Machine-learning estimates, not calculations

Q: What does estimated HSE06 give for molybdenum substituting for carbon beside germanium at a silicon site in 4H-SiC [P63mc]?
A: The binding energy (positive if they attract) (Fermi level at the conduction band's bottom) is 0.13 eV.

Q: What does ML-estimated HSE06 give for C on O's site next to Si on La's site in hexagonal La2O3?
A: The binding energy (attraction positive) for C_O(+4) + Si_La(+1) → C_O–Si_La(+5) is 1.66 eV.